Estimates for ideal, clean interfaces

P-62m Pd2Si(10-10) on Pnnm Pd2B(110) was studied in ML-predicted r2SCAN+rVV10, where its work of separation (WoS) equals 2.93 J/m^2.

ZrW₂ (111) covered by MoP (0001) was studied in ML-predicted r2SCAN+rVV10, where its work of separation (WoS) equals 6.72 J/m^2.

Within ML-predicted r2SCAN+rVV10, AgBr (100) covered by Al (100) (remark: this method failed a lab check: work of separation) is found to have a work of separation (WoS) of 1.06 J/m^2.

Within ML-predicted r2SCAN+rVV10, La (001) on top of LaOCl (001) (remark: this method failed a lab check: a work of adhesion's change between two substrates) is found to have an interfacial cleavage energy of 0.61 J/m^2.